Compound & Theory & Remark & Effective work function of the metal on the dielectric [eV] \\
\hline
InTi on amorphous HfO2 with 2 O/nm² between them & ML-DFT (r2SCAN) & a learned potential made the glass; this method failed a lab check & 3.8 \\
Ir$_{3}$Y on top of ZrO$_{2}$ & ML-DFT (r2SCAN) & a learned potential made the glass; this method failed a lab check & 4.0 \\
In$_{3}$Os on top of Al$_{2}$O$_{3}$, with 7 O/nm² at the interface & ML-DFT (r2SCAN) & a learned potential made the glass; this method failed a lab check & 4.7 \\
largely disordered Zr$_{3}$Ti on top of ZrO$_{2}$ & ML-DFT (r2SCAN) & a learned potential made the glass; this method failed a lab check & 3.6 \\
largely disordered PtTi on top of HfO$_{2}$ & ML-DFT (r2SCAN) & a learned potential made the glass; this method failed a lab check & 3.9 \\
BiRu on top of SiO$_{2}$ & ML-DFT (r2SCAN) & a learned potential made the glass; this method failed a lab check & 3.9 \\
crystalline Nb3W on amorphous HfO2 & ML-DFT (r2SCAN) & a learned potential made the glass; this method failed a lab check & 3.8 \\
Tc3Pt on amorphous Al2O3 & ML-DFT (r2SCAN) & a learned potential made the glass; this method failed a lab check & 4.5 \\
Lu3Al on amorphous Al2O3 with 2 O/nm² between them & ML-DFT (r2SCAN) & a learned potential made the glass; this method failed a lab check & 3.4 \\
AlSb on amorphous SiO2 & ML-DFT (r2SCAN) & a learned potential made the glass; this method failed a lab check & 3.8 \\
Mo$_{3}$Mn on top of ZrO$_{2}$ & ML-DFT (r2SCAN) & a learned potential made the glass; this method failed a lab check & 4.0 \\
MgZr on top of HfO$_{2}$, with 4.5 O/nm² at the interface & ML-DFT (r2SCAN) & a learned potential made the glass; this method failed a lab check & 3.4 \\
W$_{3}$Ag on top of SiO$_{2}$ & ML-DFT (r2SCAN) & a learned potential made the glass; this method failed a lab check & 4.0 \\
Zr$_{3}$Hf on top of HfSiO$_{4}$, with 7 O/nm² at the interface & ML-DFT (r2SCAN) & a learned potential made the glass; this method failed a lab check & 3.9 \\
crystalline MoTc on top of Al$_{2}$O$_{3}$, with 7 O/nm² at the interface & ML-DFT (r2SCAN) & a learned potential made the glass; this method failed a lab check & 5.1 \\
Ir3Ag on amorphous Al2O3 with 2 O/nm² between them & ML-DFT (r2SCAN) & a learned potential made the glass; this method failed a lab check & 5.1 \\